Calculated results with some random noise added

Calculations on one O atom in an interstitial position directly beside C substituting for Si in alpha-quartz SiO2 with approximate HSE06 yield a binding energy associated with C_Si(0) + O_i(+1) → C_Si–O_i(+1) of 2.16 eV. Calculations on the Be_Ga-Hf_Ga complex in beta-Ga2O3 with approximate HSE06 yield a ε(+1/0) measured down from the conduction band edge of 3.26 eV. Calculations on the first-neighbour pair formed by the Hf_Zr substitutional defect and an extra F atom between lattice sites in monoclinic ZrO2 with approximate HSE06 (remark: Hf_Zr–F_i(+1) can rearrange into a lower defect; Hf_Zr–F_i can rearrange into a lower defect) yield a transition level below conduction band (+1/0) of 4.48 eV.